Estimates for ideal, clean interfaces

orthorhombic LaBO3(100) with a rhombohedral Ga2O3(01-12) overlayer / ML-r2SCAN+rVV10 / work of separation 1.4 J/m²
tetragonal Sr3Ti2O7(001) with a cubic SrHg(110) overlayer / ML-r2SCAN+rVV10 (remark: this method failed a lab check: work of separation) / work of separation 0.9 J/m²
monoclinic As2Te3(100) with a tetragonal Hf3Si2(111) overlayer / ML-r2SCAN+rVV10 (remark: this method failed a lab check: work of separation) / work of separation 2.3 J/m²
cubic CaO(100) with a cubic V(110) overlayer / ML-r2SCAN+rVV10 (remark: this method failed a lab check: work of separation) / work of separation 1.4 J/m²